A fitted model's guesses for materials that may not exist.

| compound | symmetry | case | functional | remark | result |
|---|---|---|---|---|---|
| Ra2AsNbO6 | P21 | - | ML-HSE06 | - | estimated band gap 4.24 eV |
| Zr2Pd on CdS(000-1) | - | - | ML-r2SCAN with HSE06 band edges | this method failed a lab check | E<sub>c</sub> − E<sub>F</sub> at the interface 0.20 eV |
| Mg<sub>4</sub>Te<sub>3</sub>Se | R3m, No. 160 | at 300 K | ML-r2SCAN+rVV10 | - | κ<sub>L</sub> (isotopically pure) 9.9 W m-1 K-1 |
| Fr2GeW2S12 | P21 | (001) surface | ML-r2SCAN+rVV10 | - | surface energy per unit area 0.16 J/m² |